Formula	Symmetry	System	Functional	Remark	Result
trigonal Ti6O (10-10) on a titanium disilicide (010) [Cmcm] substrate	-	-	ML-r2SCAN+rVV10	this method failed a lab check	ideal work of separation (W_sep) 4.41 J/m^2
In0.625Al0.375P/In0.25Al0.25Ga0.5P on GaAs(110)	-	-	ML-HSE06 with spin–orbit coupling	this method failed a lab check	electron barrier from the first layer into the second layer 0.07 eV
Sr4Sn4O11 (strontium tin oxide)	P1	-	ML-DFT-r2SCAN	-	ε_elec from r2SCAN 4.93
amorphous Te67B16Ag10Sn7 oxide	-	-	ML-r2SCAN+rVV10	a learned potential made the glass	formation energy -1.29 eV per atom
film of crystalline W3HfN4 on a-Al2O3, interfacial oxygen 4.5 nm⁻²	-	-	ML-DFT-r2SCAN	a learned potential made the glass; this method failed a lab check	gate electrode EWF 4.90 eV
amorphous Sb0.37Se0.28Te0.21Ge0.14	-	-	ML-r2SCAN+rVV10	a learned potential made the glass	formation energy -0.04 eV per atom
Sn2VO5H	Pnma	-	ML-DFT-HSE06	-	predicted electronic band gap 2.35 eV
CoRuRh2	P4/mmm	-	ML-DFT-r2SCAN	-	G 143 GPa
Ho2Au5F21 (holmium gold fluoride)	P-1	-	ML-DFT-r2SCAN	-	E_f -2.13 eV per atom
Rh4Ag2Ga3Mg7Ca10	Imma	-	ML-DFT-r2SCAN	-	plasma frequency 2.69 eV
copper cadmium germanium sulfide (Cu2CdGeS4)	Pmn21	Cu vacancy	ML-r2SCAN with HSE06 band edges	further charges may be stable	trap level E_t − E_v (-1/0) 0.06 eV
amorphous SiO2/HfO2 with an oxide layer of 50% Na and 50% W	-	-	ML-DFT-r2SCAN	a learned potential made the glass; this method failed a lab check; the HfO2 is largely crystalline	ΔV_th -1.008 V
face-centered cubic metallic rhodium	-	dilute W dopant	ML-DFT-r2SCAN	-	enthalpy of dissolution of the solute from its elemental form -1.14 eV
film of SiPt on a-HfO2	-	-	ML-DFT-r2SCAN	a learned potential made the glass; this method failed a lab check	gate electrode EWF 4.12 eV
In0.6875Ga0.3125As0.25P0.75–Al0.9375Ga0.0625As0.5625P0.4375 heterointerface grown on InP(001)	-	-	ML-HSE06 with spin–orbit coupling	this method failed a lab check	hole barrier from the first layer into the second layer 0.17 eV
single-layer bismuth oxybromide on a cadmium (0001) electrode	-	-	ML-r2SCAN+rVV10	-	work of separation without relaxation 0.33 J/m^2
TiNbO4 (titanium niobium oxide)	P21/c	-	ML-r2SCAN+U and HSE06	-	high-frequency dielectric constant 6.00
Cd2GeSiP4	I-4	Ge vacancy	ML-r2SCAN with HSE06 band edges	further charges may be stable	trap level E_t − E_v (0/+1) 0.70 eV
rhombohedral GST124 (0001)/monoclinic lead sesquioxide (100)	-	-	ML-r2SCAN+rVV10 with HSE06 band edges	-	hole barrier from the film into the substrate 1.38 eV
amorphous Si0.74P0.14Li0.12O1.89	-	-	ML-r2SCAN with HSE06's shift	a learned potential made the glass; this method failed a lab check	predicted Tauc optical gap 7.57 eV
Si	Fd-3m	N on Si's site	ML-DFT-r2SCAN	further charges may be stable	trap level E_t − E_v (0/+1) 0.39 eV
InGaP2 (110)–TaPd2 interface	-	-	ML-DFT-r2SCAN	-	interface energy per unit area 0.47 J/m^2
Ti2TaC3 (titanium tantalum carbide)	P-3m1	-	ML-DFT-r2SCAN	-	incompressibility 289 GPa
Sr2Ag2CoO2S2	I4/mmm	(105) surface	ML-DFT-r2SCAN	-	ionisation energy 4.11 eV